A fitted model's guesses for possibly hypothetical materials (not first-principles results).

With ML-DD-RSH-CAM, we obtain for the N_O defect in orthorhombic zinc diselenite in Pbcn (remark: further charges may be stable) a (+1/0) level relative to the valence band maximum of 1.22 eV.

With ML-r2SCAN+rVV10, we obtain for glassy In2O3–SiO2–WO3–Ga2O3 (49.6 mol% In2O3, 34.1 mol% SiO2, 10.9 mol% WO3, 5.4 mol% Ga2O3) (remark: a learned potential made the glass) a mass density ρm of 5.84 g cm⁻³.